Estimated by a model fitted to DFT

| Formula | Symmetry | Case | Functional | Remark | Result |
|---|---|---|---|---|---|
| rock-salt MgO | - | nearest-neighbor pair of Cl on the O site and C substituting for O | ML-predicted HSE06 | - | binding energy (attraction positive) for C_O(+4) + Cl_O(+1) → C_O–Cl_O(+5) -1.05 eV |
| HfSiO4 | I41/amd | one Nb atom in place of a host Hf atom adjacent to Zn on the Si sublattice | ML-HSE06 | - | binding energy (positive if they attract) (Fermi level at the conduction band's bottom) -0.95 eV |
| wurtzite GaN | - | Nb on Ga's site next to interstitial Ga | ML-estimated HSE06 | - | binding energy (positive if they attract) (Fermi level at the conduction band's bottom) 1.57 eV |
| θ-Al2O3 | C2/m | Lu at an Al site paired with Mg in place of one Al atom | ML-predicted HSE06 | shallow levels aren't counted | transition level for 0/-1 relative to the VBM 0.88 eV |
| β-Ga2O3 | - | Li_Ga substitutional defect next to Cu at an interstitial site | ML-HSE06 | - | binding energy for Li_Ga(-2) + Cu_i(+2) → Li_Ga–Cu_i(0) 2.83 eV |
| zinc-blende InP | - | H atom at an interstitial site in charge state -1 | estimated HSE06 | - | activation energy for migration 1.13 eV |
| zinc-blende ZnS | F-43m | Ag atom occupying a Zn site next to interstitial Li | surrogate HSE06 | shallow levels aren't counted | transition level for +1/0 relative to the VBM 0.15 eV |
| rhombohedral LaAlO3 | - | I on O's site next to interstitial F | ML-estimated HSE06 | shallow levels aren't counted | depth of the +3/+2 level below the CBM 4.86 eV |
| wurtzite AlN | P63mc | complex of iron at an aluminum site and zinc in place of one aluminum atom | surrogate HSE06 | - | binding energy (positive if they attract) (between neutral defects) 0.34 eV |
| GeO2 | P3121 | C interstitial in the 0 charge state, α-quartz | estimated HSE06 | - | migration barrier 2.13 eV |
| bixbyite In2O3 | - | complex of Be in place of one In atom and Nb at an In site | ML-estimated HSE06 | - | neutral binding energy 2.49 eV |
| HfO2 | P21/c | migration of interstitial boron, monoclinic, charge +1 | ML-estimated r2SCAN | - | migration energy 1.24 eV |
| bixbyite Y2O3 | - | Al replacing an Y atom next to Mg at an Y site | surrogate HSE06 | - | binding energy (positive if they attract) (Al_Y(0) + Mg_Y(0) → Al_Y–Mg_Y(0)) 0.56 eV |
| α-quartz SiO2 | - | Lu_int [+3] | ML-estimated HSE06 | - | migration barrier 0.67 eV |
| β-Si3N4 | - | Cd_Si-Mg_Si complex | ML-predicted HSE06 | shallow levels aren't counted | energy of the -2/-3 transition below the conduction band bottom 3.62 eV |
| 4H-SiC | - | Te_Si substitutional defect and interstitial Na on neighbouring sites | ML-predicted HSE06 | shallow levels aren't counted | location of ε(+2/+1) above the valence band edge 1.65 eV |